Ca23MnHf4O32 [Cmmm], Ca migration by the vacancy mechanism, charge: 2, path: the easiest by ML-HSE06 on a learned potential's paths → migration barrier 1.4 eV
CuKO12U2V2 [Pc] by ML-r2SCAN meta-GGA → static dielectric constant 12
NaMnBO3 [P-6] by ML-r²SCAN+U (remark: without LO-TO splitting) → highest zone-center phonon 1298 cm-1
Rh4ZnSi2 [P4/mmm], (001) surface by ML-r2SCAN meta-GGA → adsorption energy of H by r2SCAN -0.5 eV
silicon boron oxynitride glass (Si0.58B0.42O0.458N0.888) by ML-r²SCAN+rVV10 (remark: a learned potential made the glass) → density 2.5 g/cm³
PbS (100) (Fm-3m)/HfMo2 (110) (Fd-3m) junction by ML-r²SCAN+rVV10 (remark: this method failed a lab check) → work of separation 2.9 J/m²
AlGaLa2O6 [P4/mmm] by ML-HSE06 hybrid DFT → predicted band gap 4.4 eV
junction between PbTi0.25Ge0.75O3 and BaTiO3, strained to GdScO3 (001) by an ML model of a dielectric-dependent hybrid+SOC (remark: this method failed a lab check) → electron barrier from the first layer into the second -0.1 eV
PdB2O4 [P-31c] by ML-r²SCAN+U → hole mass 3 m_e
As2SiZn [I-42d], substitutional O impurity at the As site, in the growth limit that most favours this defect by ML-r²SCAN with HSE06 band edges (remark: further charges may be stable) → formation energy with Fermi level in mid gap 2.4 eV
B2Co9Si4 [I-42m], (102) facet by ML-r2SCAN meta-GGA → surface energy 2.3 J/m2
Ta0.79W0.18Si0.03Ox glass by ML-r²SCAN+rVV10 (remark: a learned potential made the glass) → formation energy -2.9 eV/atom
ordered Ba0.5Ca0.5S [P4/nmm] by ML-r²SCAN+rVV10 (remark: without LO-TO splitting) → highest zone-center phonon 288 cm-1
CoIn5Sc [P4/mmm] by ML-r2SCAN meta-GGA → plasma frequency 4.2 eV
AgCl2Cs [Cmcm], (021) facet, from the bulk band edges by ML-HSE06 hybrid DFT → ionization potential 6.2 eV
Cu7Fe10MnO24 [C2/m] by ML-r2SCAN meta-GGA → shear modulus 65 GPa